| Crystal | Method | Remark | Work of separation (WoS) [J/m2] |
|---|---|---|---|
| CaO(100) (Fm3̄m) on BaTiO₃(112̄0) (R3m) | ML-r²SCAN+rVV10 | this method failed a lab check | 0.64 |
| YNbO₄(010) (C2/c) on KBr(100) (Fm3̄m) | ML-r²SCAN+rVV10 | this method failed a lab check | 0.40 |
| I4/mcm Pt3Ge(101) on I-42d ZnCN2(100) | ML-r²SCAN+rVV10 | this method failed a lab check | 1.03 |
| HoRh(100) (Pm3̄m) on AlAs(110) (F4̄3m) | ML-r²SCAN+rVV10 | this method failed a lab check | 2.71 |
| RuAl(100) (Pm3̄m) on GaSe(0001) (P6̄m2) | ML-r²SCAN+rVV10 | this method failed a lab check | 1.67 |
| Fm-3m ZrB12(100) on C2/m B2S3(100) | ML-r²SCAN+rVV10 | this method failed a lab check | 0.79 |
| GeO₂(100) (P4₂/mnm) on WSi₂(001) (I4/mmm) | ML-r²SCAN+rVV10 | this method failed a lab check | 2.11 |
| CoPt(100) (P4/mmm) on InSe(0001) (R3m) | ML-r²SCAN+rVV10 | this method failed a lab check | 1.18 |
| I4/mcm SrS2(100) on R-3m B6O(0001) | ML-r²SCAN+rVV10 | this method failed a lab check | 2.16 |
| ZrGeO₄(103) (I4₁/a) on NbRuSb(110) (F4̄3m), fit 3 | ML-r²SCAN+rVV10 | this method failed a lab check | 2.28 |
| Sn(110) (I4₁/amd) on CaO(100) (Fm3̄m) | ML-r²SCAN+rVV10 | this method failed a lab check | 0.57 |
| Fm-3m TiC(100) on P63/mmc WSe2(0001) | ML-r²SCAN+rVV10 | this method failed a lab check | 0.48 |
| Fm-3m Pd(110) on Pnma YScO3(100) | ML-r²SCAN+rVV10 | this method failed a lab check | 1.70 |
| Ta₃N₅(001) (Cmcm) on Ge(100) (Fd3̄m) | ML-r²SCAN+rVV10 | this method failed a lab check | 1.45 |
| Pd₂Si(101̄0) (P6̄2m) on C(100) (Fd3̄m) | ML-r²SCAN+rVV10 | this method failed a lab check | 3.68 |
| R-3m LaCuO2(01-12) on R-3m CdCN2(01-12) | ML-r²SCAN+rVV10 | this method failed a lab check | 0.80 |
| Mo₅Si₃(101) (I4/mcm) on FeSn(0001) (P6/mmm) | ML-r²SCAN+rVV10 | this method failed a lab check | 3.76 |
| Fm-3m Co2FeSi(110) on F-43m ScPtSb(110) | ML-r²SCAN+rVV10 | this method failed a lab check | 2.77 |
| Fm-3m CaF2(111) on I-42d ZnGeP2(110) | ML-r²SCAN+rVV10 | this method failed a lab check | 0.59 |
| Fm-3m LiI(110) on Pca21 HfO2(110) | ML-r²SCAN+rVV10 | this method failed a lab check | 1.06 |
| P63/mmc LiO(11-20) on Pm-3m K3NdO(110), fit 3 | ML-r²SCAN+rVV10 | this method failed a lab check | 2.45 |
| KF(100) (Fm3̄m) on KLaTe₂(101̄4) (R3̄m) | ML-r²SCAN+rVV10 | this method failed a lab check | 0.38 |
| P63/mmc Ta2AlC(0001) on R-3m RbLaO2(10-14) | ML-r²SCAN+rVV10 | this method failed a lab check | 1.30 |
| BaO(100) (Fm3̄m) on ZnTe(110) (F4̄3m) | ML-r²SCAN+rVV10 | this method failed a lab check | 0.42 |